Estimates for ideal, clean interfaces

{"compound": "TaSi2(10-11)/RuAl2(101)", "method": "ML-estimated r2SCAN+rVV10", "remark": "this method failed a lab check: work of separation", "W_sep [J/m^2]": 3.34}
{"compound": "Fd-3m LaPt2(110) on Cmcm ZrGe2(010)", "method": "ML-estimated r2SCAN+rVV10", "W_sep [J/m^2]": 2.87}
{"compound": "Nb5Si3(110)/TiSe(10-10)", "method": "ML-estimated r2SCAN+rVV10", "W_sep [J/m^2]": 2.1}
{"compound": "CuAl2(110)/hexagonal CdSe(0001)B", "method": "ML-estimated r2SCAN+rVV10", "remark": "this method failed a lab check: work of separation", "W_sep [J/m^2]": 1.07}
{"compound": "SnO(001)/AlP(110)", "method": "ML-estimated r2SCAN+rVV10", "W_sep [J/m^2]": 0.55}
{"compound": "SrHg(111)/Nb(110)", "method": "ML-estimated r2SCAN+rVV10", "W_sep [J/m^2]": 2.03}
{"compound": "K2PdCl6(111)/Bi2Te3(0001)", "method": "ML-estimated r2SCAN+rVV10", "W_sep [J/m^2]": 0.22}
{"compound": "LaMg(110)/Ni3Si(110)", "method": "ML-estimated r2SCAN+rVV10", "W_sep [J/m^2]": 3.67}
{"compound": "Ni(111) bonded to VC(001)", "method": "ML-estimated r2SCAN+rVV10", "remark": "this method has passed no lab check, and failed one on pairs that react", "W_sep [J/m^2]": 3.45}
{"compound": "ScS(100)/KErS2(10-14)", "method": "ML-estimated r2SCAN+rVV10", "remark": "this method failed a lab check: work of separation", "W_sep [J/m^2]": 0.65}
{"compound": "P-62m Pt2Ge(10-11) on Pm-3m TmIn3(110)", "method": "ML-estimated r2SCAN+rVV10", "W_sep [J/m^2]": 3.11}
{"compound": "Al(111) bonded to BaWO4(101)", "method": "ML-estimated r2SCAN+rVV10", "remark": "this method failed a lab check: a work of adhesion's change between two substrates", "W_sep [J/m^2]": 0.58}
{"compound": "Sn2S3(101)/CuInS2(110)", "method": "ML-estimated r2SCAN+rVV10", "W_sep [J/m^2]": 0.39}
{"compound": "LaRh(001)/YPt3(110)", "method": "ML-estimated r2SCAN+rVV10", "W_sep [J/m^2]": 3.98}
{"compound": "Pm-3m FeRh(110) on Fddd Sc2S3(001)", "method": "ML-estimated r2SCAN+rVV10", "remark": "this method failed a lab check: work of separation", "W_sep [J/m^2]": 1.64}
{"compound": "P63/m Si3N4(0001) on R-3m TlErS2(0001)", "method": "ML-estimated r2SCAN+rVV10", "W_sep [J/m^2]": 0.64}
{"compound": "NdScO3(100)/MgAl2O4(110)", "method": "ML-estimated r2SCAN+rVV10", "W_sep [J/m^2]": 2.83}
{"compound": "Fe(110) bonded to MgB-terminated MgB2(10−14)", "method": "ML-estimated r2SCAN+rVV10", "remark": "this method has passed no lab check, and failed one on pairs that react", "W_sep [J/m^2]": 3.44}
{"compound": "MgAg(100)/MoC(11-20)", "method": "ML-estimated r2SCAN+rVV10", "W_sep [J/m^2]": 2.47}
{"compound": "ZnSe(100)/TbN(100)", "method": "ML-estimated r2SCAN+rVV10", "W_sep [J/m^2]": 1.04}
{"compound": "La2BiO2(101)/SrCaGe(101)", "method": "ML-estimated r2SCAN+rVV10", "remark": "this method failed a lab check: work of separation", "W_sep [J/m^2]": 1.35}
{"compound": "P6222 NbGe2(10-10) on P-3m1 PtSe2(0001)", "method": "ML-estimated r2SCAN+rVV10", "W_sep [J/m^2]": 1.16}
{"compound": "La(111) bonded to LaPO4(001)", "method": "ML-estimated r2SCAN+rVV10", "remark": "this method failed a lab check: a work of adhesion's change between two substrates", "W_sep [J/m^2]": 1.14}
{"compound": "P6/mmm TaB2(10-11) on Fm-3m Ni(100)", "method": "ML-estimated r2SCAN+rVV10", "W_sep [J/m^2]": 4.11}
{"compound": "Ag3Sn(100)/Ru2Si(001)", "method": "ML-estimated r2SCAN+rVV10", "W_sep [J/m^2]": 2.45}
{"compound": "Sb2Te(0001)/TiTc(100)", "method": "ML-estimated r2SCAN+rVV10", "W_sep [J/m^2]": 3.03}
{"compound": "RhTe(10-11)/PdSi(111)", "method": "ML-estimated r2SCAN+rVV10", "W_sep [J/m^2]": 2.73}
{"compound": "Cmcm HfTe5(010) on I41/amd ZrSiO4(100)", "method": "ML-estimated r2SCAN+rVV10", "remark": "this method failed a lab check: work of separation", "W_sep [J/m^2]": 0.21}
{"compound": "Pnma Nb2C(100) on Pbam Ti9Se2(010)", "method": "ML-estimated r2SCAN+rVV10", "W_sep [J/m^2]": 3.22}
{"compound": "FeB(110)/TiC(100)", "method": "ML-estimated r2SCAN+rVV10", "W_sep [J/m^2]": 3.15}
{"compound": "LaZn5(0001)/SrMg2Bi2(10-11)", "method": "ML-estimated r2SCAN+rVV10", "remark": "this method failed a lab check: work of separation", "W_sep [J/m^2]": 1.16}
{"compound": "WC(10-11)/TcP3(100)", "method": "ML-estimated r2SCAN+rVV10", "remark": "this method failed a lab check: work of separation", "W_sep [J/m^2]": 3.21}